Estimates for ideal, clean interfaces

[surrogate r2SCAN+rVV10] hexagonal nickel antimonide (10-11)/rock-salt nickel oxide (100) (remark: this method failed a lab check: work of separation): work of separation = 1.49 J/m²
[surrogate r2SCAN+rVV10] cubic TbHg(110)/orthorhombic IrGe(001): work of separation = 2.84 J/m²